TlU(CO3)2 (space group C2/c)
functional: ML-r²SCAN shifted to the HSE06 gap
refractive index at 589 nm: 1.83

Ti₂MnIr₂PtAl₂ (space group P-4m2)
functional: ML-DFT-r2SCAN
elastic constant (C13): 179 GPa

RaPb₂(OH)₆ (space group R-3)
functional: ML-DFT-r2SCAN
estimated least direct gap: 3.37 eV

ZrSi2-type LuGe₂
functional: ML-DFT-r2SCAN
vibrational free energy (100 K): 18.4 meV/atom